Learned estimates of DFT results for known or invented materials:

With ML-r2SCAN with HSE06 band edges, we obtain for the ZrMo2/silicon (111) metal-semiconductor junction, with interfacial Ga (remark: this method failed a lab check) an Ec − EF at the interface of 0.40 eV. Calculations on the nickel triphosphide/diamond (110) metal-semiconductor junction with ML-r2SCAN with HSE06 band edges (remark: this method failed a lab check) yield an Ec − EF at the interface of 4.03 eV.